Estimated by a model fitted to DFT

With surrogate r²SCAN+rVV10, we obtain for TiSe(10-10) grown on YCuS2(101) (remark: this method failed a lab check: work of separation) a work of separation of 0.5 J/m².